Machine-learning estimates, not calculations

Task: estimate the ML-predicted HSE06 result for a complex of a single Al atom replacing Ti and substitutional Te on the O site at nearest-neighbour separation in rutile TiO2 (P42/mnm).
Answer: defect-pair binding energy for Al_Ti(0) + Te_O(+6) → Al_Ti–Te_O(+6) 1.12 eV

Q: What does ML-estimated HSE06 give for a complex of substitutional Li on the Hf sublattice and a Cu interstitial in monoclinic HfO2?
A: The binding energy of the complex formed via Li_Hf(-3) + Cu_i(-1) → Li_Hf–Cu_i(-4) is 0.27 eV.